* monoclinic GdBe5 (P2_1/m, no. 11): ML-r²SCAN (remark: without LO-TO splitting) top zone-centre optical mode 718 cm-1
* tetragonal CaPt2Zn2 (I4/mmm, no. 139): ML-r²SCAN modulus of rigidity (G) 30.1 GPa
* amorphous Ge12Sb68Te20: ML-r²SCAN+D3 (remark: a learned potential made the glass) form. energy 0.03 eV atom⁻¹
* rhombohedral SiPF (R3m, no. 160), (0001) slab: ML-r²SCAN+rVV10 VBM depth below vacuum 6.94 eV
* Mn3OF5 (P-1): ML-HSE06 predicted energy band gap 1.54 eV
* monoclinic BeZnTe2 (Pm, no. 6), Te_Zn, under the most favorable growth conditions for the defect: ML-r²SCAN with HSE06 band edges (remark: further charges may be stable) formation energy for EF in the middle of the band gap 1.97 eV
* LaMoS3 (R-3), at 300 K: ML-r²SCAN+rVV10 lattice thermal conductivity κl in the absence of isotopic disorder 2.38 W/m·K
* trigonal Ga2Bi4O9 (P-3c1, no. 165): ML-HSE06 ε(0) 37.5
* LiSbS2 (R-3m): ML-HSE06 high-frequency relative permittivity 9.7
* Ac2ScInO6 (P1), at 300 K: ML-r²SCAN lattice thermal conductivity κl in the absence of isotopic disorder 3.18 W/m·K
* BaScSe3 (C2/m): ML-r²SCAN+rVV10 predicted energy band gap 1.01 eV
* orthorhombic DyYBi4I2O8 (I222, no. 23), (010) slab, from the bulk band edges: ML-HSE06 (remark: 4f levels left out) VBM depth below vacuum 6.37 eV